Approximate values from a learned model for materials that may not exist.

At the ML-DFT (r2SCAN) level, Gd and Ta on each other's sites in GdTaO₄ (space group C2/c, #15) (charge: 0) shows a site-exchange energy for two neighboring atoms of 2.79 eV.

According to ML-r2SCAN+U, with HSE06's ε∞, Li₆BeO₄ (space group P4₂/nmc, #137) has a static dielectric constant of 7.9.

At the ML-r2SCAN+rVV10 level, the (21-30) surface of Al7Si2P7 (space group P63mc) shows an ionization potential of 5.28 eV.

At the ML-DFT (r2SCAN) level, a-Co–Si–B (9 at.% Co, 64 at.% Si and 27 at.% B) (remark: a learned potential made the glass) shows a formation energy relative to the pure elements of 0.23 eV atom⁻¹.

At the ML-DFT (r2SCAN) level, Lu₂SbO₂ (space group I4/mmm, #139) shows a bulk elastic modulus of 84 GPa.

According to ML-r2SCAN+rVV10, C₁₃H₁₇BrO₃ (space group P1̄, #2) has an effective mass of electrons of 8.2 m_0.

At the ML-hybrid DFT (HSE06) level, ordered YZn₀.₅Cd₀.₅PO (space group Ia3̄, #206) shows an estimated band-gap energy of 1.87 eV.

According to ML-hybrid DFT (HSE06), Rb₂SrF₄ (space group I4/mmm, #139) has an estimated band-gap energy of 7.53 eV.

According to ML-DFT (r2SCAN), AgAl₁₅O₂₄ (space group R3, #146) (evaluated at temperature T = 300 K) has a lattice thermal conductivity without isotope scattering of 14.0 W/(m·K).

At the ML-DFT (r2SCAN) level, NbAl3 on AlGaSb2(110) shows an interface energy E_int of 1.36 J/m².

According to ML-hybrid DFT (HSE06), Cl(O) in Ge(TeO₃)₂ (space group P2₁/c, #14) (remark: further charges may be stable) has a charge-state transition level (1+/0) referenced to the VBM of 3.21 eV.

At the ML-DFT (r2SCAN) level, CuZnSe₂ (space group Pmn2₁, #31) shows a G of 18.4 GPa.

At the ML-DFT (r2SCAN) level, Sr₂RhPd₃Al₄ (space group P4̄m2, #115) shows an estimated band-gap energy of 0.00 eV.

According to ML-r2SCAN+rVV10, cubic ZnS (110)/YCrO₃ (100) (remark: this method failed a lab check) has a work per unit area to separate the interface into two free surfaces of 1.28 J/m².

At the ML-r2SCAN+U+rVV10 level, RaCoCl₄ (space group I4₁/amd, #141) shows a hole effective mass of 11.4 m_0.

According to ML-DFT (r2SCAN), Sr₉Na₂Zn₄O₁₄ (space group C2/m, #12) has a clamped-ion permittivity ε_∞ computed with the r2SCAN functional of 3.56.